# ML estimates for materials that may not exist (not first-principles results)

| Crystal | Symmetry | Case | Theory | Remark | Transition level ε(+/0) measured from the VBM [eV] |
|---|---|---|---|---|---|
| orthorhombic bismuth oxyselenide (Bi2O2Se) | Pnnm | vacancy on the selenium sublattice | ML-r2SCAN with HSE06 band edges | further charges may be stable | 1.3 |
| tetragonal NaCuCdSiTe4 | I-4 | cadmium antisite on the sodium site | ML-DFT-HSE06 | further charges may be stable | 1.4 |
| monoclinic Sr2YPaP4 | P2/m | vacancy on the phosphorus sublattice | ML-r2SCAN+rVV10 with HSE06 band edges | further charges may be stable | 0.8 |
| tetragonal ordered Ga0.5Al0.5As | P-4m2 | silicon incorporated on the gallium sublattice | ML-DFT-HSE06 | further charges may be stable | 1.8 |
| orthorhombic Mg2VN3 | Cmc21 | chromium incorporated on the magnesium sublattice | ML-r2SCAN with HSE06 band edges | further charges may be stable | 2.4 |
| monoclinic KOH·H2O | P21/c | samarium incorporated on the potassium sublattice | ML-DFT-HSE06 | further charges may be stable; 4f levels left out | 5.6 |
| rhombohedral TlLuSe2 | R-3m | lutetium antisite on the thallium site | ML-r2SCAN+rVV10 with HSE06 band edges | further charges may be stable | 1.3 |
| trigonal Y2Te2S | P-3m1 | chlorine incorporated on the tellurium sublattice | ML-DFT-HSE06 | further charges may be stable | 1.3 |
| monoclinic PdSe2O5 | C2/c | lithium interstitial | ML-r2SCAN+rVV10 with HSE06 band edges | further charges may be stable | 2.0 |
| monoclinic yttrium titanium tantalate (YTiTaO6) | P21/c | hydrogen interstitial | ML-r2SCAN with HSE06 band edges | further charges may be stable | 4.1 |
| monoclinic Cu2CdSnSe3S | Cm | magnesium incorporated on the copper sublattice | ML-DFT-HSE06 | further charges may be stable | 0.7 |
| tetragonal magnesium orthotitanate (Mg2TiO4) | P4122 | niobium incorporated on the titanium sublattice | ML-r2SCAN with HSE06 band edges | further charges may be stable | 4.3 |
| rhombohedral CdGaSbSe | R3m | silicon incorporated on the gallium sublattice | ML-DD-RSH-CAM | further charges may be stable | 1.1 |
| monoclinic monocalcium aluminate (CaAl2O4) | P21/c | tantalum incorporated on the aluminum sublattice | ML-r2SCAN with HSE06 band edges | further charges may be stable | 5.1 |
| triclinic Sr2TiSnSi2O10 | P-1 | niobium incorporated on the titanium sublattice | ML-DFT-HSE06 | further charges may be stable | 3.8 |
| monoclinic Zn2Sn2AsP3 | C2 | neodymium incorporated on the zinc sublattice | ML-r2SCAN with HSE06 band edges | further charges may be stable; 4f levels left out | 1.4 |
| orthorhombic Sn2Te3SeBr12O7 | Pmc21 | bromine antisite on the oxygen site | ML-DFT-HSE06 | further charges may be stable | 1.5 |
| rhombohedral HgIn4P4S | R3m | nickel incorporated on the indium sublattice | ML-r2SCAN+rVV10 with HSE06 band edges | further charges may be stable | 0.2 |
| tetragonal HgBeTe2 | I-42d | tellurium self-interstitial | ML-DFT-HSE06 | further charges may be stable | 0.4 |
| Fr3Rb2AtO6 | C2/m | At on Fr's site | ML-DFT-HSE06 | further charges may be stable | 1.4 |
| monoclinic YWN3 | C2/c | nitrogen self-interstitial | ML-DD-RSH-CAM | further charges may be stable | 1.8 |
| rhombohedral AcScTe3 | R3m | tellurium self-interstitial | ML-r2SCAN+rVV10 with HSE06 band edges | further charges may be stable | 0.1 |
| Mg2P2O7 | C2/m | Al on Mg's site | ML-DFT-HSE06 | further charges may be stable | 6.4 |
| monoclinic AgSnO(AsO4) | C2/c | bromine incorporated on the oxygen sublattice | ML-r2SCAN with HSE06 band edges | further charges may be stable | 2.2 |
| rhombohedral Na7TlCl8 | R-3m | vacancy on the sodium sublattice | ML-DFT-HSE06 | further charges may be stable | 0.3 |
| monoclinic ZnGa2SiAs2P2 | C2 | vacancy on the phosphorus sublattice | ML-DFT-HSE06 | further charges may be stable | 0.8 |
| tetragonal SrCdSi2P4 | I-4 | silicon antisite on the strontium site | ML-DFT-HSE06 | further charges may be stable | 0.6 |
| monoclinic barium tungstate (BaWO4) | P21/c | hydrogen interstitial | ML-r2SCAN with HSE06 band edges | further charges may be stable | 3.9 |
| triclinic Li4WO5 | P-1 | cerium incorporated on the lithium sublattice | ML-r2SCAN with HSE06 band edges | further charges may be stable | 4.1 |
| LiBeP | P4/nmm | Ta on Be's site | ML-DD-RSH-CAM | further charges may be stable | 1.5 |
| tetragonal Ba2MgGe2O7 | P-421m | nitrogen incorporated on the oxygen sublattice | ML-DD-RSH-CAM | further charges may be stable | 2.3 |
| β-tellurium trioxide | - | fluorine incorporated on the oxygen sublattice | ML-r2SCAN with HSE06 band edges | further charges may be stable | 2.9 |